Learned estimates of DFT results for materials that may not exist (not simulated directly):

Compound	Symmetry	System	Method	Remark	Result
InGaTe<sub>2</sub>Au<sub>2</sub>Se<sub>4</sub>S<sub>4</sub>	No. 9	-	ML-r²SCAN+rVV10	-	predicted band-gap energy 1.26 eV
Ta2V2As2O13	R3	-	ML-r2SCAN	-	static relative permittivity 20.1
Hf<sub>3</sub>Ti<sub>3</sub>AsSi<sub>2</sub>	No. 189	-	ML-r2SCAN	-	predicted band-gap energy 0.00 eV
interface of Mg<sub>0.25</sub>Cd<sub>0.75</sub>S with InP<sub>0.5625</sub>As<sub>0.4375</sub> on a (110) InAs substrate	-	-	ML-HSE06 + SOC	this method failed a lab check	valence band lineup (Cd<sub>0.75</sub>Mg<sub>0.25</sub>S measured from InAs<sub>0.4375</sub>P<sub>0.5625</sub>) -1.22 eV
R-3c Ni3C(10-14) on Pm-3m ZrRu(110), fit 2	-	-	ML-r²SCAN+rVV10	this method failed a lab check	work of separation per unit area 4.39 J m-2
α-CdP<sub>2</sub>(100) covered by tetragonal TiAl<sub>3</sub>(101), lattice match 2	-	-	ML-r²SCAN+rVV10 with HSE06 band edges	this method failed a lab check	n-type Schottky barrier 0.95 eV
YPtAu	Cmcm	(001) surface	ML-r2SCAN	-	work function 4.16 eV
MnRhZrS<sub>4</sub>	No. 8	-	ML-r2SCAN	without LO-TO splitting	highest phonon wavenumber at q = 0 (without LO–TO splitting) 365 1/cm